These calculated values have been blurred a little, so none is exact.

Entry for substitutional Ti on the Hf site adjacent to a H interstitial defect in o-HfO₂ (Pca2₁): approximate DFT-HSE06 association energy (isolated defects minus complex) for Ti(Hf)′ + Hᵢ′ → (Ti(Hf)-Hᵢ)′′ = about 0.17 eV.
The approximate DFT-HSE06 data give the association energy (isolated defects minus complex) for n-type limit, E_F = E_c for Al on Hf's site next to Zr on Hf's site in monoclinic HfO2 (P21/c) as 0.18 eV.
For the association energy (isolated defects minus complex) for F(O)• + v(La)′′′ → (F(O)-v(La))′′ for F on O's site next to a vacancy of La in hexagonal La2O3 (P-3m1) (remark: F_O–v_La can rearrange into a lower defect), the approximate PBE0 value is 0.63 eV.
For substitutional Na on the Ca site adjacent to substitutional Na on the Ca site in fluorite CaF₂, the approximate DFT-r2SCAN association energy (isolated defects minus complex) for Na(Ca)× + Na(Ca)× → (Na(Ca)-Na(Ca))× is about 0.5 eV.
